Estimates for ideal, clean interfaces

At the surrogate r2SCAN+rVV10 level, rhombohedral NaInSe2 (01-12)/tetragonal TeO2 (100) shows a work of separation of 0.36 J/m². According to surrogate r2SCAN+rVV10, rhombohedral GaF3 (10-14)/orthorhombic Ba2ZnSb2 (010) has a work of separation of 0.87 J/m². At the surrogate r2SCAN+rVV10 level, trigonal TiSe2 (0001)/cubic CoAl (111) shows a work of separation of 1.87 J/m². At the surrogate r2SCAN+rVV10 level, orthorhombic IrGe (011)/monoclinic AlNbO4 (20-1) (remark: this method failed a lab check: work of separation) shows a work of separation of 0.58 J/m². According to surrogate r2SCAN+rVV10, cubic AlSb (110)/pyrite-type PtAs2 (100) has a work of separation of 1.19 J/m². According to surrogate r2SCAN+rVV10, face-centered cubic Ag (111)/tetragonal Ga2AsP (100) [zincblende (110)] (remark: this method failed a lab check: work of separation) has a work of separation of 1.21 J/m². At the surrogate r2SCAN+rVV10 level, tetragonal AlGaAs2 (100) [zincblende (110)]/cubic MgSe (100) shows a work of separation of 0.71 J/m². According to surrogate r2SCAN+rVV10, Pd (111) bonded to Ni2B (112) (CuAl2 structure) (remark: this method has passed no lab check, and failed one on pairs that react) has a work of separation of 4.07 J/m².